Values estimated by a neural network for materials that may not exist:

At the ML-r2SCAN on a learned potential's paths level, Cd hopping between interstitial positions in CdGeP$_2$ (I-42d) (ion charge: 2, path: the easiest) shows a diffusion barrier of 0.22 eV. At the ML-r2SCAN+rVV10 with HSE06 band edges level, Fm-3m NaF(100) on P42/mnm TiO2(110) shows a valence band offset of NaF with respect to TiO$_2$ of -1.94 eV. According to ML-r2SCAN and r2SCAN+rVV10, BaYAuSe$_3$ (Cmcm) has a static relative permittivity of 16.9. At the ML model of a dielectric-dependent hybrid + SOC level, the junction between PbTiO$_3$ and KNb$_{0.5}$Ta$_{0.5}$O$_3$ on Ba$_{0.5}$Pb$_{0.5}$TiO$_3$(001) (remark: this method failed a lab check) shows a conduction band offset of KTa$_{0.5}$Nb$_{0.5}$O$_3$ with respect to PbTiO$_3$ of -0.20 eV. At the ML-HSE06 hybrid DFT level, Cs$_8$Pb$_3$In$_2$O$_4$ (P2$_1$/c) shows a predicted electronic band gap of 1.27 eV. At the ML-r2SCAN+U level, Sr5Cu3Ti4O12 (C2/m) shows a predicted electronic band gap of 0.00 eV. According to ML-r2SCAN with hybrid band edges, amorphous Al2Ge2O7 on 4H-SiC (remark: a learned potential made the glass; this method failed a lab check) has a conduction band offset (Al$_2$Ge$_2$O$_7$ relative to 4H-SiC) of 0.30 eV. According to ML-r2SCAN meta-GGA, IrFe$_2$Co (I4/mmm) has a rigidity modulus of 89 GPa.